Task: estimate the ML-r²SCAN result for Ra3Te2O9 (space group P63/mmc).
Answer: mean electron mass 0.45 m_e

Task: estimate the ML-r²SCAN result for the lutetium zirconium oxide Lu4Zr3O12 (space group P-1).
Answer: mean electron mass 3.1 m_e

Q: What does ML-r²SCAN give for La2Si2O7 (space group P21/c)?
A: The mean electron mass is 4.0 m_e.

Q: What does ML-r2SCAN+rVV10 give for NH4NaAsIn3F·H2In (space group Pc)?
A: The mean electron mass is 0.207 m_e.